Fm-3m Co2MnSi(111) on Pnma YScO3(100)
functional: ML-r²SCAN+rVV10 with HSE06 band edges
remark: this method failed a lab check
p-type Schottky barrier: 3.94 eV

Rb2MnCl6 (space group Fm-3m), at 300 K
functional: ML-r²SCAN+U+rVV10
lattice thermal conductivity at a grain size of 100 nm: 0.83 W/(m·K)